Estimated by a model fitted to DFT

| formula | theory | remark | interfacial cleavage energy [J/m²] |
|---|---|---|---|
| W5Si3-structured W$_{5}$Si$_{3}$ (101) with an Au (001) overlayer | surrogate r²SCAN+rVV10 | this method has passed no lab check, and failed one on pairs that react | 3.05 |